compound & functional & remark & formation energy [eV per atom] \\
\hline
a-In$_{5}$Ge$_{20}$Se$_{50}$S$_{25}$ (at.%) & ML-r2SCAN+rVV10 & a learned potential made the glass & -0.19 \\
amorphous Si60B35O5 at 2.531 g/cm³ & ML-r2SCAN+rVV10 & a learned potential made the glass & 0.12 \\